Estimates, from a fitted model

Table. ML-estimated room-temperature thermal conductivity [W/m·K].
Al0.75Mn0.25B2 = 39.5
Na3MgBr5 = 0.93
Nd2Ge2O7 = 2.21
PS0.15O2.85 = 2.90
Sr3Al3VGe2O14 = 1.72
Fe2P3F19 = 1.57
Yb3Ga5O12 = 5.9
SrAlIn2GeN5 = 5.3
Zn3Cr3As8 = 2.62
KNbPb2W2O11 = 1.11
F11InIr2 = 2.28
NdAgBi2SeO4 = 0.91
ZnSiGeAs = 5.9
Cu2Sn = 90
Ca0.37Cd0.63O = 4.51
Y2AlSb3 (I-4m2, No. 119) = 13.3